Estimates for ideal, clean interfaces

[ML-r2SCAN+rVV10] GeSb2Te4 (0001) on top of hexagonal Si3N4 (10-10): ideal work of separation (W_sep) = 0.7 J/m2
[ML-r2SCAN+rVV10] Mo2C (010) on top of BaAu2O4 (110) (remark: this method failed a lab check: work of separation): ideal work of separation (W_sep) = 3.2 J/m2
[ML-r2SCAN+rVV10] I4/mcm Fe2B(001) on Fdd2 Sr3P4(110) (remark: this method failed a lab check: work of separation): ideal work of separation (W_sep) = 1.4 J/m2
[ML-r2SCAN+rVV10] YInO3 (10-10) on top of InGaSb2 (001) [zincblende (100)]: ideal work of separation (W_sep) = 1.2 J/m2
[ML-r2SCAN+rVV10] NbB (111) on top of Zr (0001): ideal work of separation (W_sep) = 4.5 J/m2
[ML-r2SCAN+rVV10] HfGe2 (010) on top of ZrAl3 (101): ideal work of separation (W_sep) = 2.7 J/m2
[ML-r2SCAN+rVV10] LaSeF (0001) on top of CaAgP (10-10): ideal work of separation (W_sep) = 1.8 J/m2
[ML-r2SCAN+rVV10] R-3m RbLaSe2(10-14) on P-31m Li2ZrF6(10-10): ideal work of separation (W_sep) = 0.5 J/m2
[ML-r2SCAN+rVV10] ZrGe (010) on top of Nb2Se (001): ideal work of separation (W_sep) = 1.7 J/m2
[ML-r2SCAN+rVV10] TiAl (101) coating on VN (110) (rock salt type) (remark: this method has passed no lab check, and failed one on pairs that react): separation work = 3.8 J/m2
[ML-r2SCAN+rVV10] Nb3S4 (11-20) on top of Re (10-10): ideal work of separation (W_sep) = 2.5 J/m2
[ML-r2SCAN+rVV10] Ir3Ge7 (110) on top of Hf5Te4 (100): ideal work of separation (W_sep) = 1.3 J/m2
[ML-r2SCAN+rVV10] tetragonal MoO2 (100) on top of RbNdS2 (0001) (remark: this method failed a lab check: work of separation): ideal work of separation (W_sep) = 0.4 J/m2
[ML-r2SCAN+rVV10] SrSn (111) on top of Ru5Si3 (010): ideal work of separation (W_sep) = 2.4 J/m2
[ML-r2SCAN+rVV10] Y (0001) coating on RuO2 (110) (rutile type) (remark: this method has passed no lab check, and failed one on pairs that react): separation work = 5.6 J/m2
[ML-r2SCAN+rVV10] ZrTe3 (10-1) on top of Sr3As4 (010) (remark: this method failed a lab check: work of separation): ideal work of separation (W_sep) = 0.8 J/m2
[ML-r2SCAN+rVV10] Bi (01-12) on top of BeF2 (10-11) (remark: this method failed a lab check: work of separation): ideal work of separation (W_sep) = 0.3 J/m2
[ML-r2SCAN+rVV10] CrBr3 (0001) on top of TiO2 (101) (P4_2/mnm): ideal work of separation (W_sep) = 0.3 J/m2
[ML-r2SCAN+rVV10] V3B4 (112) on top of Ni (110): ideal work of separation (W_sep) = 4.6 J/m2
[ML-r2SCAN+rVV10] RbTmO2 (10-14) on top of BaPdS2 (110): ideal work of separation (W_sep) = 0.6 J/m2
[ML-r2SCAN+rVV10] P-3m1 Ni2In3(10-10) on P-62m Pt2Ge(10-10): ideal work of separation (W_sep) = 2.8 J/m2
[ML-r2SCAN+rVV10] PdAs2 (110) on top of TbAs (100): ideal work of separation (W_sep) = 1.1 J/m2
[ML-r2SCAN+rVV10] LaSe (100) on top of Zr (0001): ideal work of separation (W_sep) = 1.8 J/m2
[ML-r2SCAN+rVV10] Ru2Si (100) on top of HfB12 (110): ideal work of separation (W_sep) = 5.4 J/m2
[ML-r2SCAN+rVV10] Fm-3m Co(100) on Cmcm InPO4(010) (remark: this method failed a lab check: work of separation): ideal work of separation (W_sep) = 1.2 J/m2
[ML-r2SCAN+rVV10] MgS (100) on top of Bi2Se3 (0001): ideal work of separation (W_sep) = 0.3 J/m2
[ML-r2SCAN+rVV10] Ca (001) coating on IrO2 (110) (rutile type) (remark: this method has passed no lab check, and failed one on pairs that react): separation work = 3.9 J/m2
[ML-r2SCAN+rVV10] Ni2Ge (001) on top of LaCuO2 (11-20) (remark: this method failed a lab check: work of separation): ideal work of separation (W_sep) = 1.3 J/m2
[ML-r2SCAN+rVV10] PdGa (100) on top of cubic ZrO2 (110) (remark: this method failed a lab check: work of separation): ideal work of separation (W_sep) = 1.2 J/m2
[ML-r2SCAN+rVV10] Sb2Te (0001) on top of TaN (11-20) (P-6m2): ideal work of separation (W_sep) = 1.8 J/m2
[ML-r2SCAN+rVV10] NaErS2 (10-11) on top of Na2O (111): ideal work of separation (W_sep) = 0.6 J/m2
[ML-r2SCAN+rVV10] LaGa2 (0001) on top of BaAg5 (0001): ideal work of separation (W_sep) = 1.8 J/m2